Estimates from a network trained on simulations for known or invented materials

- ScLi2 [I41/amd]: ML-r2SCAN estimated electronic band gap 0.0 eV
- Ba₂Pb₂YCu₃O₈ [P222₁]: ML-r2SCAN0 ΔEf -1.9 eV atom⁻¹
- melt-quenched amorphous Hf–W–O–N (19.7 at.% Hf, 11.6 at.% W, 57.7 at.% O and 11 at.% N): ML-r2SCAN (remark: a learned potential made the glass) DC dielectric constant 17
- amorphous SiO₂/HfO₂ with a mixed-oxide dipole layer (50% Al, 50% V): ML-r2SCAN (remark: a learned potential made the glass; this method failed a lab check; the HfO2 is largely crystalline) change in threshold voltage 0.03 V
- Zr2Ni on BAs(001): ML-r2SCAN with HSE06 band edges (remark: this method failed a lab check) ΦBn 1.0 eV
- ZnTa₂N₄ [P3]: ML-HSE06 (remark: without LO-TO splitting) top zone-centre optical mode 963 cm^-1
- Cs2NaAlF6 [R-3m]: ML-r2SCAN hole effective mass 17 m₀
- LiYV6SiO11 [P-1], Y and Si on each other's sites, charge: 0: ML-r2SCAN defect formation energy E_form of a closely spaced antisite pair 3.5 eV